{"formula": "SrHfₓTi₁₋ₓO₃ (x = 0.75)/Ba₀.₅Sr₀.₅Sn₀.₅Ti₀.₅O₃ heterojunction, pseudomorphic on CaHf₀.₅Ti₀.₅O₃(001)", "xc": "an ML model of a dielectric-dependent hybrid + spin-orbit coupling", "remark": "this method failed a lab check", "hole barrier from the first layer into the second [eV]": 0.09}
{"formula": "Ba0.5Pb0.5TiO3/LaSc0.75Lu0.25O3 on KNbO3(001)", "xc": "an ML model of a dielectric-dependent hybrid + spin-orbit coupling", "remark": "this method failed a lab check", "hole barrier from the first layer into the second [eV]": 0.51}
{"formula": "SrTiO₃/LaₓBi₁₋ₓInO₃ (x = 0.5) heterojunction, pseudomorphic on GdScO₃(001)", "xc": "an ML model of a dielectric-dependent hybrid + spin-orbit coupling", "remark": "this method failed a lab check", "hole barrier from the first layer into the second [eV]": -0.45}
{"formula": "LaₓBi₁₋ₓInO₃ (x = 0.5)/SrZrₓSn₁₋ₓO₃ (x = 0.25) heterojunction, pseudomorphic on La₀.₅Y₀.₅ScO₃(001)", "xc": "an ML model of a dielectric-dependent hybrid + spin-orbit coupling", "remark": "this method failed a lab check", "hole barrier from the first layer into the second [eV]": 1.36}